These calculated values have been blurred a little, so none is exact.

The approximate DFT-HSE06 data give the metastable transition level above valence band (+2/+1) for a hydrogen–hydrogen defect pair (H_i–H_i) in 2H-WSe2 as about 0.85 eV.
The approximate dielectric-dependent hybrid + SOC data give the electron barrier from the first layer into the second for the β-Al0.25In0.5Ga1.25O3/β-In0.5Al0.5GaO3 heterojunction (substrate: β-Ga2O3(010)) as 0.19 eV.
Approximate DFT-r2SCAN predicts the unrelaxed work of separation for a-ZrO2 with a crystalline WAlN2 metal gate, with 7 interfacial O atoms per nm² (remark: a learned potential made the glass) to be about 4.14 J/m².
The approximate DFT-HSE06 data give the binding energy (positive if they attract) (between neutral defects) for a silicon–silicon defect pair (Si_B–Si_B) in cubic BAs as 0.03 eV.
Turning to an aluminum–calcium defect pair (Al_Hf–Ca_Hf) in monoclinic HfO2 (P21/c), the approximate DFT-r2SCAN metastable transition level above valence band (-2/-3) amounts to 1.16 eV.
Note that the approximate DFT-r2SCAN segregation energy at the deepest site for a solid solution of osmium in gold at a temperature of 900 K is about -0.41 eV.
For a system consisting of an oxygen–oxygen defect pair (O_C–O_i) in 4H-SiC, the approximate DFT-HSE06 binding energy (positive if they attract) (O_C(+2) + O_i(0) → O_C–O_i(+2)) is 1.0 eV.
Approximate DFT-HSE06 | B on Si's site next to N on O's site in Si2N2O (Cmc21) | transition level above valence band (+1/0) | about 0.27 eV
With exchange and correlation described by approximate DFT-HSE06, the metastable transition level below conduction band (+5/+4) for a carbon–germanium defect pair (C_O–Ge_Zr) in monoclinic ZrO2 is 4.18 eV.
Approximate DFT-HSE06 puts the binding energy (positive if they attract) (La_Al(0) + O_i(-2) → La_Al–O_i(-2)) for La on Al's site next to interstitial O in α-Al2O3 (R-3c) at 0.49 eV.
For a nitrogen–zinc defect pair (N_O–Zn_Al) in α-Al2O3, the metastable transition level below conduction band (+1/0) at the approximate DFT-HSE06 level of theory is about 6.48 eV.
System: a Σ13(320) Mo grain boundary with S substituted at both the loose and tight sites; functional: approximate DFT-r2SCAN; segregation energy per defect: about -2.06 eV.
